# Estimates from a network trained on simulations (not calculations)

trigonal ZnGaAlAs2S in P3m1, (01-12) surface; an ML model of the study of adsorption in HSE06+D4 (starting from r2SCAN+rVV10's structures); energy of adsorption of sulfur from D4-corrected HSE06 -0.22 eV
Na3AgSn in R3m; ML-r2SCAN+rVV10; predicted energy band gap 0.00 eV
Sr0.5Pb0.5TiO3/KTa0.25Nb0.75O3 on LaAl0.75Ga0.25O3(001); an ML model of a dielectric-dependent hybrid + spin-orbit coupling (remark: this method failed a lab check); conduction band offset ΔEc (positive if lower in the first layer) -0.62 eV
tetragonal dicalcium germanate (Ca2GeO4) in I4/mmm, (112) surface, from the bulk band edges; ML-r²SCAN; ionization energy 5.77 eV
Al(111) bonded to CaZrO3(001); ML-r2SCAN+rVV10 with HSE06 band edges; n-type barrier height 1.17 eV
trigonal CuZnSe2 in P-3m1; ML-r²SCAN; intrinsic resistivity at 300 K 42.0 uOhm cm
rhombohedral HgAl4Sb4Te in R3m, H_i; an ML model of the study of a defect (r2SCAN, against HSE06's band edges) (remark: further charges may be stable); ΔHf of the defect at EF = E_VBM + Eg/2 in its most favorable growth limit 1.59 eV
Ti in P6/mmm, dilute Sc solute; ML-r²SCAN; solution energy relative to the elemental solute 0.42 eV
Ag(001) bonded to MgAl2O4(001); ML-r2SCAN+rVV10 (remark: this method failed a lab check); work of separation W_sep 0.66 J/m²
orthorhombic Hf5Al6 in Immm, (123) surface; ML-r²SCAN; r²SCAN ΔE_ads(Cl) -2.48 eV
Zn(0001) on Li3PO4(010) (lithiophosphate structure); ML-r2SCAN+rVV10 with HSE06 band edges; n-type barrier height 4.28 eV
MnNiN in Pnma, (001) surface; ML-r²SCAN; vacuum work function 4.10 eV
K(110) bonded to Si-ended CoSi(111); ML-r2SCAN+rVV10 (remark: this method failed a lab check); work of separation W_sep 1.38 J/m²
orthorhombic Tl4Zn3CdGeI8 in Cmce; ML-HSE; predicted energy band gap 2.18 eV
tetragonal MgBe3O4 in I-42m, T/K = 300; ML-r²SCAN; lattice thermal conductivity without isotope scattering 53 W/(m·K)
ScPt8P2 in C2/m; ML-r²SCAN; free-carrier plasma frequency 3.64 eV